A fitted model's guesses for known or invented materials (not calculations):

[ML-r2SCAN meta-GGA] Ba2LaAg6 [No. 191]: phonon free energy at 298 K = -79 meV per atom
[ML-r2SCAN meta-GGA] Cd4Ta2O9 [No. 165]: phonon free energy at 298 K = 22 meV per atom
[ML-r2SCAN meta-GGA] Ta2Ti7SiSb2C2 [No. 69]: phonon free energy at 298 K = 11 meV per atom
[ML-r2SCAN meta-GGA] YSi2F11 [Ibam]: phonon free energy at 298 K = 41 meV per atom